Rough figures, taken from calculations and perturbed at random.

Here the change in the band offsets of GaAs relative to Ge for Se in place of Ge at the interface of GaAs on Ge(110) (1.46×10¹⁴ per cm²) is given by approximate r²SCAN as about 0.4 eV.
What does approximate r²SCAN give for the change in the band offsets of Al₀.₂₅Ga₀.₇₅As relative to GaAs of B substituting for Al or Ga at the Al₀.₂₅Ga₀.₇₅As/GaAs(001) interface (0.78×10¹⁴ per cm²)? 0.01 eV.
With the approximate r²SCAN functional, the change in the band offsets of In₀.₂₅Ga₀.₇₅N relative to GaN for Al substituting for Ga or In at the In₀.₂₅Ga₀.₇₅N/GaN(0001) interface (0.71×10¹⁴ per cm²) works out to 0.02 eV.
The approximate r²SCAN data give the change in the band offsets of Al₀.₂₅Ga₀.₇₅As relative to GaAs for Sc substituting for Al or Ga at the Al₀.₂₅Ga₀.₇₅As/GaAs(001) interface (1.56×10¹⁴ per cm²) as about 0.02 eV.
Approximate HSE06 puts the change in the band offsets of In₀.₅Ga₀.₅P relative to GaAs for Sc substituting for Ga or In at the In₀.₅Ga₀.₅P/GaAs(001) interface (1.56×10¹⁴ per cm²) at about 0.01 eV.
According to approximate HSE06, the change in the band offsets of Si₀.₅Ge₀.₅ relative to Si for the O interstitial at the interface between Si₀.₅Ge₀.₅ and the Si(111) substrate (1.95×10¹⁴ per cm²) (remark: the alloy is an ordered stand-in) equals -0.03 eV.
At the approximate r²SCAN level, the change in the band offsets of Si₀.₅Ge₀.₅ relative to Si for tin occupying Ge or Si lattice sites at the interface of Si₀.₅Ge₀.₅ on (110)-oriented silicon (0.6×10¹⁴ per cm²) (remark: the alloy is an ordered stand-in) is about 0.01 eV.
Within approximate HSE06, the change in the band offsets of InAs relative to GaSb for the InAs/GaSb(001) heterostructure with an interfacial Ga atom replaced by Sc (1.33×10¹⁴ per cm²) comes to 0.0 eV.
